Estimated by a model fitted to DFT

We ran ML-predicted r2SCAN+rVV10 on Pd$_3$Sn(111) with a Hf(0001) overlayer and found that its work of separation is 4.1 J/m².

When CaAg(001) with a TiN(100) overlayer is calculated with ML-predicted r2SCAN+rVV10, the work of separation is 1.1 J/m².

We ran ML-predicted r2SCAN+rVV10 on Cu$_3$VSe$_4$(100) with a Ti$_2$GaC(0001) overlayer (remark: this method failed a lab check: work of separation) and found that its work of separation is 2.6 J/m².

We ran ML-predicted r2SCAN+rVV10 on KErTe$_2$(10$\bar{1}$4) with a cubic La(111) overlayer (remark: this method failed a lab check: work of separation) and found that its work of separation is 1.2 J/m².

We ran ML-predicted r2SCAN+rVV10 on Pm-3m CuAu3(110) on I-42m Cu2WS4(001) (remark: this method failed a lab check: work of separation) and found that its work of separation is 0.9 J/m².

When Ge(111) with an Ir$_2$P(111) overlayer is calculated with ML-predicted r2SCAN+rVV10 (remark: this method failed a lab check: work of separation), the work of separation is 3.1 J/m².

When Fm-3m Au(100) on F-43m ZnTe(100) is calculated with ML-predicted r2SCAN+rVV10 (remark: this method failed a lab check: work of separation), the work of separation is 1.1 J/m².

When TiSi$_2$(010) [Fddd] with a Tc(10$\bar{1}$0) overlayer is calculated with ML-predicted r2SCAN+rVV10, the work of separation is 4.2 J/m².

We ran ML-predicted r2SCAN+rVV10 on VN(001) with an Ir(001) overlayer (remark: this method has passed no lab check, and failed one on pairs that react) and found that its work of separation is 3.2 J/m².

When PtGe$_2$(010) with a CaTi$_2$O$_4$(001) overlayer is calculated with ML-predicted r2SCAN+rVV10, the work of separation is 1.9 J/m².

We ran ML-predicted r2SCAN+rVV10 on BiOF(001) with a CaTiO$_3$(010) overlayer and found that its work of separation is 1.5 J/m².

We ran ML-predicted r2SCAN+rVV10 on I4/mcm Mo5Ge3(110) on F-43m BN(110) (remark: this method failed a lab check: work of separation) and found that its work of separation is 1.8 J/m².

We ran ML-predicted r2SCAN+rVV10 on Ta$_2$O$_5$(110) with a Ba(110) overlayer (remark: this method failed a lab check: a work of adhesion's change between two substrates) and found that its work of separation is 1.7 J/m².

When P6/mmm ScB2(10-11) on F-43m GaN(110) is calculated with ML-predicted r2SCAN+rVV10 (remark: this method failed a lab check: work of separation), the work of separation is 2.8 J/m².

When SrTiN$_2$(001) with a Zr$_5$Si$_3$(10$\bar{1}$0) overlayer is calculated with ML-predicted r2SCAN+rVV10 (remark: this method failed a lab check: work of separation), the work of separation is 1.8 J/m².

When Cu(110) with a Co$_2$MnSn(100) overlayer is calculated with ML-predicted r2SCAN+rVV10, the work of separation is 3.6 J/m².

We ran ML-predicted r2SCAN+rVV10 on Sr$_2$TiO$_4$(001) with a Pt$_3$Ge(101) overlayer (remark: this method failed a lab check: work of separation) and found that its work of separation is 1.2 J/m².

We ran ML-predicted r2SCAN+rVV10 on Ru(10$\bar{1}$0) with a ZrB$_2$(0001) overlayer and found that its work of separation is 5.8 J/m².

We ran ML-predicted r2SCAN+rVV10 on I-42d CuInSe2(101) on R-3m RbYS2(0001) and found that its work of separation is 0.3 J/m².

We ran ML-predicted r2SCAN+rVV10 on Nb$_2$C(201) with a SrSn(010) overlayer and found that its work of separation is 1.6 J/m².

When Mg$_2$Ge(110) with a TbMg(100) overlayer is calculated with ML-predicted r2SCAN+rVV10 (remark: this method failed a lab check: work of separation), the work of separation is 1.9 J/m².

We ran ML-predicted r2SCAN+rVV10 on BaTe$_3$(001) with an YPt$_3$(100) overlayer (remark: this method failed a lab check: work of separation) and found that its work of separation is 2.3 J/m².

We ran ML-predicted r2SCAN+rVV10 on fcc Co(110) with an IrO$_2$(110) overlayer and found that its work of separation is 2.8 J/m².

When GaSb(100) with a RbSmO$_2$(0001) overlayer is calculated with ML-predicted r2SCAN+rVV10, the work of separation is 0.4 J/m².